Estimates, from a fitted model

Table. ML-estimated band gap [eV].
Nd<sub>0.5</sub>Pr<sub>1.5</sub>TeO<sub>2</sub> = 2.4
H<sub>8</sub>AuC<sub>1.7</sub>O<sub>0.3</sub>S<sub>2</sub>N<sub>4</sub>Cl = 2.9
RbEuPSe3.95S0.05 = 1.9
Mn<sub>0.1</sub>Co<sub>0.9</sub>S = 0.69
Cu<sub>3</sub>As<sub>0.79</sub>B<sub>0.21</sub>S<sub>4</sub> = 1.4
LiAl<sub>0.75</sub>Ga<sub>0.25</sub>Se<sub>2</sub> = 3.7
CuIn<sub>2</sub>Sb<sub>0.94</sub>As<sub>0.06</sub>S<sub>2</sub> = 0.9
EuSiTe<sub>3</sub> = 1.1